Approximate values from a learned model:

ML-HSE06+SOC run on InP/In0.3125Al0.6875As0.5Sb0.5 on GaSb(001) finished: estimated energy gap of In0.3125Al0.6875As0.5Sb0.5 = 1.3 eV
ML-HSE06+SOC run on junction between InxGa1−xSb (x = 0.1875) and HgxCd1−xS (x = 0.3125), strained to InP (001) finished: estimated energy gap of Hg0.3125Cd0.6875S = 1.5 eV
ML-HSE06+SOC run on junction between Ge1−xSnx (x = 0.125) and Si1−xGex (x = 0.71875), strained to Si0.5Ge0.5 (001) finished: estimated energy gap of Si0.28125Ge0.71875 = 0.9 eV
ML-HSE06+SOC run on junction between Ge and In0.3125Ga0.6875As0.125P0.875, strained to Ge (110) finished: estimated energy gap of In0.3125Ga0.6875As0.125P0.875 = 1.8 eV
ML-HSE06+SOC run on junction between InxGa1−xAs (x = 0.5625) and In0.5Al0.5As0.9375Sb0.0625, strained to InP (001) finished: estimated energy gap of In0.5Al0.5As0.9375Sb0.0625 = 1.3 eV
ML-HSE06+SOC run on junction between InAs and Si1−xGex (x = 0.5), strained to InP (001) finished: estimated energy gap of Si0.5Ge0.5 = 0.40 eV
ML-HSE06+SOC run on junction between InxAl1−xAs (x = 0.25) and Cd0.1875Mg0.8125S0.4375Se0.5625, strained to GaAs (001) finished: estimated energy gap of Cd0.1875Mg0.8125S0.4375Se0.5625 = 3.2 eV
ML-HSE06+SOC run on Al0.5Ga0.5P/Si0.3125Ge0.6875 on GaAs(001) finished: estimated energy gap of Si0.3125Ge0.6875 = 0.9 eV
ML-HSE06+SOC run on Bi/Si0.28125Ge0.59375Sn0.125 on Si0.25Ge0.75(001) finished: estimated energy gap of Si0.28125Ge0.59375Sn0.125 = 0.62 eV
ML-HSE06+SOC run on junction between In0.0625Al0.625Ga0.3125As0.8125P0.1875 and InxGa1−xAs (x = 0.4375), strained to GaAs (110) finished: estimated energy gap of In0.4375Ga0.5625As = 0.8 eV
ML-HSE06+SOC run on junction between In0.3125Ga0.6875As0.125Sb0.875 and In0.5625Ga0.4375As0.375Sb0.625, strained to InP (001) finished: estimated energy gap of In0.5625Ga0.4375As0.375Sb0.625 = 0.25 eV
ML-HSE06+SOC run on junction between In0.5Al0.125Ga0.375As and InP, strained to GaAs (001) finished: estimated energy gap of InP = 1.4 eV
ML-HSE06+SOC run on junction between Si1−xGex (x = 0.53125) and ZnS1−xTex (x = 0.5), strained to Zn0.875Cd0.125Se (001) finished: estimated energy gap of ZnS0.5Te0.5 = 2.1 eV
ML-HSE06+SOC run on junction between GaAs0.4375P0.4375Sb0.125 and InxGa1−xP (x = 0.6875), strained to AlAs0.6875Sb0.3125 (001) finished: estimated energy gap of In0.6875Ga0.3125P = 1.5 eV
ML-HSE06+SOC run on InP/ZnS0.4375Te0.5625 on GaAs(001) finished: estimated energy gap of ZnS0.4375Te0.5625 = 2.0 eV
ML-HSE06+SOC run on junction between InxGa1−xP (x = 0.125) and In0.4375Al0.375Ga0.1875As, strained to GaP (001) finished: estimated energy gap of In0.4375Al0.375Ga0.1875As = 1.1 eV
ML-HSE06+SOC run on In0.625Ga0.375As0.25P0.75/Al0.1875Ga0.8125As on GaAs(110) finished: estimated energy gap of Al0.1875Ga0.8125As = 1.5 eV
ML-HSE06+SOC run on In0.25Al0.5Ga0.25N/Mg0.3125Zn0.6875O on GaN(0001) finished: estimated energy gap of Mg0.3125Zn0.6875O = 3.3 eV
ML-HSE06+SOC run on junction between In0.4375Ga0.5625As0.625P0.375 and In0.25Ga0.75As0.5P0.5, strained to GaAs (110) finished: estimated energy gap of In0.25Ga0.75As0.5P0.5 = 1.5 eV
ML-HSE06+SOC run on In0.1875Al0.8125Sb/Hg0.4375Mg0.5625Se0.8125Te0.1875 on InAs(001) finished: estimated energy gap of Hg0.4375Mg0.5625Se0.8125Te0.1875 = 1.3 eV
ML-HSE06+SOC run on GaAs0.5625P0.4375/In0.0625Ga0.9375As on Si0.375Ge0.625(001) finished: estimated energy gap of In0.0625Ga0.9375As = 1.2 eV
ML-HSE06+SOC run on junction between AlxGa1−xAs (x = 0.9375) and GaAs1−xPx (x = 0.9375), strained to InP (001) finished: estimated energy gap of GaAs0.0625P0.9375 = 0.8 eV
ML-HSE06+SOC run on junction between AlxGa1−xAs (x = 0.8125) and AlxGa1−xP (x = 0.9375), strained to In0.25Ga0.75As (001) finished: estimated energy gap of Al0.9375Ga0.0625P = 1.7 eV
ML-HSE06+SOC run on junction between AlxGa1−xP (x = 0.6875) and Ge, strained to GaAs (001) finished: estimated energy gap of Ge = 0.7 eV
ML-HSE06+SOC run on In0.0625Ga0.9375As0.5625Sb0.4375/AlAs0.5625Sb0.4375 on GaAs(001) finished: estimated energy gap of AlAs0.5625Sb0.4375 = 1.2 eV
ML-HSE06+SOC run on junction between ZnS1−xTex (x = 0.125) and ZnS1−xTex (x = 0.4375), strained to Ge (110) finished: estimated energy gap of ZnS0.5625Te0.4375 = 2.2 eV
ML-HSE06+SOC run on junction between GaAs and In0.0625Al0.9375As0.5625Sb0.4375, strained to GaSb (001) finished: estimated energy gap of In0.0625Al0.9375As0.5625Sb0.4375 = 1.3 eV
ML-HSE06+SOC run on junction between In0.1875Ga0.8125As0.125Sb0.875 and In0.5Al0.5As0.4375P0.5625, strained to InP (001) finished: estimated energy gap of In0.5Al0.5As0.4375P0.5625 = 1.8 eV
ML-HSE06+SOC run on junction between InP and GaAs1−xSbx (x = 0.9375), strained to InP (001) finished: estimated energy gap of GaAs0.0625Sb0.9375 = 0.7 eV
ML-HSE06+SOC run on junction between InxGa1−xN (x = 0.125) and AlN, strained to GaN (10−10) finished: estimated energy gap of AlN = 4.9 eV
ML-HSE06+SOC run on junction between GaAs and CdS1−xSex (x = 0.875), strained to GaAs (001) finished: estimated energy gap of CdS0.125Se0.875 = 1.3 eV
ML-HSE06+SOC run on junction between GaAs and Si, strained to Si0.5Ge0.5 (110) finished: estimated energy gap of Si = 1.0 eV